## non-crystalline (Ge0.53Sn0.37Hf0.1)O2
ML-r2SCAN+rVV10 results
remark: a learned potential made the glass
Young's modulus: 87 GPa

## InGaAs (In content 12.5%)/Al0.375Ga0.625As0.625P0.375 heterostructure (substrate: GaAs(001))
ML-HSE06 + SOC results
remark: this method failed a lab check
valence band lineup (In0.125Ga0.875As measured from Al0.375Ga0.625As0.625P0.375): 0.39 eV

## tetragonal La8Ge5Bi (I-4)
ML-r2SCAN results
modulus of rigidity (G): 28.3 GPa

## non-crystalline silicon-tellurium-selenium (4 at.% Si, 28 at.% Te and 68 at.% Se)
ML-r2SCAN with HSE06's shift results
remark: a learned potential made the glass; this method failed a lab check
estimated E_Tauc: 0.95 eV

## monoclinic Ti4Te2SeS2O21 (Cm)
ML-r2SCAN+rVV10 results
m_h*: 6.6 mₑ

## cubic ordered MgTe0.25S0.75 (Pm-3m)
ML-HSEsol results
estimated band gap: 2.11 eV

## monoclinic Tb4Si3S12 (P2_1/c), for T = 300 K
ML-r2SCAN results
lattice contribution to thermal conductivity in the isotopically pure limit: 0.87 W/(m K)

## BaHf0.75Sn0.25O3/KTaO3 on PrScO3(001)
an ML model of a dielectric-dependent hybrid + SOC results
remark: this method failed a lab check
conduction band lineup (KTaO3 measured from BaHf0.75Sn0.25O3): -2.31 eV